Learned estimates of DFT results for materials that may not exist (not simulated directly).

When a hydrogen interstitial defect in AgAlO2 in R-3m, rhombohedral is calculated with ML-HSE06 (remark: further charges may be stable), the transition level above valence band (+1/0) is 2.24 eV.
We ran ML-r²SCAN on Au5Zn2 in C2/c, monoclinic and found that its plasma frequency is 6.72 eV.